Estimates for ideal, clean interfaces

Crystal & Functional & Ideal work of separation [J m-2] \\
\hline
YNi$_{2}$(110)/YGe(001) interface & ML-estimated r2SCAN+rVV10 & 2.77 \\